The following values are all machine-learning estimates of the named functional's results, rather than calculations or measurements. Some random noise has been added.

Estimated HSE predicts the binding energy for neutral pair from neutral constituents (energy cost of separating the pair) for a substitutional fluorine atom complexed with a substitutional tungsten atom (F_Ge–W_Ge) in Ge (germanium) to be about 2.2 eV.
With exchange and correlation described by estimated HSE, the pair binding energy (energy cost of separating the pair) for neutral defects for substitutional boron next to a manganese interstitial defect in diamond-cubic germanium is 1.7 eV.
In the case of a manganese–oxygen defect pair (Mn<sub>Si</sub>–O<sub>i</sub>) in diamond cubic Si (Fd-3m, No. 227), the binding energy (positive if they attract) (between neutral defects) from estimated HSE is 0.2 eV.
Estimated stepwise interstitial binding energy for the defect in silicon-I made by adding one Nb atom in an interstitial position to a vacancy with four Te on neighbouring lattice sites (remark: all defects neutral) (estimated HSE): about 0.2 eV.
Estimated HSE | Li on Si's site next to Y on Ge's site in zinc-blende SiGe (F-43m, an ordered alloy) | binding energy (energy released on pairing) for neutral defects | 3.11 eV
The estimated HSE prediction for the binding energy Eb for neutral pair from neutral constituents (isolated defects minus complex) of the Ag_i-Mo_Si complex in diamond cubic Si is 3.1 eV.
The value we adopt for the estimated HSE binding energy (> 0 is attractive) for neutral pair from neutral constituents of a Ru–W defect pair (Ru_Si–W_Si) in silicon-I is 0.8 eV.
Result for the Pd interstitial held at the dopant-decorated vacancy CV in diamond-cubic Ge (Fd-3m, #227) (remark: all defects neutral), estimated HSE level, stepwise interstitial binding energy: about 3.5 eV.
According to estimated HSE, the E_bind (neutral defects, energy released on pairing) for B on Ge's site next to interstitial Ru in zinc-blende SiGe (F-43m, an ordered alloy) equals 1.08 eV.
Here the interstitial-to-cluster binding energy for the Pt interstitial trapped by a vacancy whose nearest neighbours include one Te in Si (remark: all defects neutral) is given by estimated HSE as about 4.06 eV.
Turning to an Y-vacancy complex in diamond cubic Si (Fd-3m), the estimated HSE binding energy (positive if they attract) (between neutral defects) amounts to about 3.8 eV.
Property: E_bind for neutral pair from neutral constituents (isolated defects minus complex); system: P substituting for Ge next to N substituting for Ge in zinc-blende Si₀.₅Ge₀.₅ (an ordered alloy); estimated HSE value: about 0.8 eV.
